Learned estimates of DFT results for known or invented materials (not simulated directly)

Crystal & Space group & System & Method & Result \\
\hline
Ca2IrSb8 & P4/mmm & - & ML-DFT-r2SCAN & absorption cross section per unit volume of a small sphere in water from 400 to 700 nm 13.1 μm²/μm³ \\
NbIn7MoO16 & #2 & - & ML-r2SCAN shifted to the HSE06 gap & energy at which direct absorption first reaches 1 per micrometre 3.75 eV \\
Ca3O & #63 & V_O^{0} defect, O-rich & ML-DFT-r2SCAN & defect formation energy (no ionic relaxation) 6.0 eV \\
Sc2FeRh4AlB2 & #123 & - & ML-DFT-r2SCAN & Fermi-level spin polarization -9 % \\
Ag2InAlSe2S2 & #5 & - & ML-DFT-r2SCAN & maximum longitudinal piezoelectric stress coefficient 0.34 C/m2 \\
HfTa3Sn2Te2N2 & #123 & - & ML-DFT-r2SCAN & density of electronic states at ε_F 0.380 per eV per atom \\
antifluorite Li6CoO4 & - & - & ML-r2SCAN+U & DOS effective mass m*_DOS (holes) 9.5 m₀ \\
AgCaPO4 & #82 & - & ML-r2SCAN shifted to the HSE06 gap & energy at which direct absorption first reaches 1 per micrometre 5.15 eV \\
Zr2Cu26Pd6Au & P-43m & - & ML-DFT-r2SCAN & elastic constant C12 133 GPa \\
BaSrZn8Pt4 & #47 & - & ML-DFT-r2SCAN & Poisson's ratio ν 0.338 \\
Ca2PdFe3Ga4 & #115 & - & ML-DFT-r2SCAN & spectral width of the hyperbolic regime 0.000 eV \\
TaPd4Cu5 & #2 & - & ML-DFT-r2SCAN & D(E_F) with spin-orbit interaction 0.384 per eV per atom \\